# Properties predicted by machine learning for possibly hypothetical materials

[ML-r2SCAN] orthorhombic Bi3Nb2Ru [Imma]: cohesive energy with spin-orbit coupling = 4.0 eV/atom
[ML-r2SCAN] tetragonal Ir10Nb15Ni3Pt20Ta2 [I-4m2]: cohesive energy with spin-orbit coupling = 6.5 eV/atom